Surrogate-model predictions

{"formula": "β-Ga2O3", "case": "B atom at an interstitial site, q = -1", "xc": "ML-estimated r2SCAN", "activation energy for migration [eV]": 1.59}
{"formula": "zinc-blende ZnS", "case": "Sc_Zn + V_Zn complex [-1]", "xc": "surrogate r2SCAN", "migration barrier [eV]": 1.42}
{"formula": "Si", "case": "diffusing Zr interstitials with charge 0, diamond-cubic", "xc": "ML-r2SCAN", "migration barrier [eV]": 2.21}
{"formula": "InGaAs2", "case": "Se(As) diffusing via V(As) with charge 0, ordered zinc-blende", "xc": "ML-estimated r2SCAN", "hopping barrier for long-range diffusion [eV]": 2.48}
{"formula": "ZrSiO4", "case": "interstitially diffusing Zn in charge state +2, zircon-type", "xc": "ML-estimated HSE06", "migration barrier [eV]": 0.1}
{"formula": "ZnTe", "sg": "F-43m", "case": "H migration by the interstitial mechanism, zinc-blende, charge -1", "xc": "surrogate HSE06", "long-range migration barrier [eV]": 0.87}
{"formula": "In2O3", "sg": "Ia-3", "case": "Lu interstitial [+3], bixbyite", "xc": "ML-estimated r2SCAN", "migration barrier [eV]": 1.84}
{"formula": "TiO2", "case": "As atom at an interstitial site, q = -1, rutile", "xc": "surrogate r2SCAN", "long-range migration barrier [eV]": 1.04}